Rough figures, taken from calculations and perturbed at random

## baddeleyite (ZrO2), C on O's site next to a vacancy of O
approximate HSE06 results
neutral-state association energy: 3.5 eV